* Sc₃Sb₃Te₄ [R3̄, #148]: ML-r2SCAN+rVV10 formation energy -0.9 eV/atom
* Ca4MgAl2 [R-3m]: ML-r2SCAN formation energy -0.1 eV/atom
* La₂IrAg [P2₁/m, #11]: ML-r2SCAN predicted band gap 0.0 eV
* Rh(111)/monolayer GaTe: ML-r2SCAN+rVV10 with HSE06 band edges (remark: this method failed a lab check) electron barrier 0.9 eV
* B₄C [Cm, #8], H interstitial (Hᵢ): an ML model of the study of a defect (r2SCAN, against HSE06's band edges) (remark: further charges may be stable) defect's formation energy in mid-gap, under the growth that favours it 2.4 eV
* a-MgO₀.₄N₀.₄: ML-r2SCAN+rVV10 (remark: a learned potential made the glass) formation energy -1.6 eV/atom
* Sb(0001) coating on LaPO₄(010): ML-r2SCAN+rVV10 with HSE06 band edges electron barrier 3.9 eV
* Re(0001) coating on Ta₂O₅(100): ML-r2SCAN+rVV10 with HSE06 band edges electron barrier 1.1 eV
* Ca13Si3BiN4 [Cmcm], (010) surface: ML-r2SCAN+rVV10 work function 3.1 eV
* amorphous Zr50B45Ir5: ML-r2SCAN (remark: a learned potential made the glass; the modulus is about 15% above a fully relaxed glass's) Young's modulus 161 GPa
* OsRh₁₅As₈ [P4̄2m, #111], (100) facet: ML-r2SCAN work function 4.7 eV
* Re/AlSb(001) contact: ML-r2SCAN interface energy 1.4 J/m²
* amorphous Ge₀.₈Ho₀.₂O₁.₆₃N₀.₁₈/GaN interface: ML-r2SCAN with hybrid band edges (remark: a learned potential made the glass; this method failed a lab check; 4f levels left out) electron barrier 1.0 eV
* a-(ZnO)₀.₆₂₁(In₂O₃)₀.₂₂₈(Ga₂O₃)₀.₁₅₂: ML-r2SCAN+rVV10 (remark: a learned potential made the glass) density 6.0 g/cm³
* NbNi₄Zn₃ [R3̄m, #166]: ML-r2SCAN plasma frequency 3.6 eV
* Na5AuAs2 [R-3m], Na vacancy, in the growth that favours it most: ML-r2SCAN with HSE06 band edges (remark: further charges may be stable) formation energy with Fermi level in mid gap 0.5 eV
* a-Ge₃₆Te₂₄Se₄₀: ML-r2SCAN with HSE06's shift (remark: a learned potential made the glass; this method failed a lab check) predicted Tauc gap 0.9 eV
* FePtWO6 [P-31c], (10-12) surface, from the bulk band edges: ML-r2SCAN+U ionization potential 6.4 eV
* Zn₅Te₃Cl₄ [C2/m, #12]: ML-r2SCAN electron effective mass 0.3 m_e
* MgZrAs [C2, #5]: ML-r2SCAN, from the Fermi surface mean plasma frequency 2.0 eV
* NaLiB₁₂C₂ [Imma, #74]: ML-r2SCAN electronic permittivity 6.4
* amorphous Si12Lu11Te47S30: ML-r2SCAN+rVV10 (remark: a learned potential made the glass) density 4.7 g/cm³
* film of HfY on amorphous Al₂O₃, with 2 O/nm² at the interface: ML-r2SCAN (remark: a learned potential made the glass; this method failed a lab check) effective work function 3.4 eV
* Cu₃Al(100)/Sn₂S₃(001) contact: ML-r2SCAN+rVV10 with HSE06 band edges (remark: this method failed a lab check) electron barrier 0.5 eV